A fitted model's guesses for real and hypothetical materials:

InCd7P16 [P1, triclinic], point defect Cd_i | ML-HSE06 hybrid DFT (remark: further charges may be stable) | donor level (+1/0) above E_v: 1.01 eV
BiAlCo2Ti2 [I-42d, tetragonal], point defect V_Bi | ML-r2SCAN with HSE06 band edges (remark: further charges may be stable) | donor level (+1/0) above E_v: 0.73 eV
Cd4SeS3 [Pmn21], interstitial Se | ML-HSE06 hybrid DFT (remark: further charges may be stable) | donor level (+1/0) above E_v: 0.56 eV
MgTe (magnesium telluride) [P6422, hexagonal], point defect H_i | ML-HSE06 hybrid DFT (remark: further charges may be stable) | donor level (+1/0) above E_v: 1.13 eV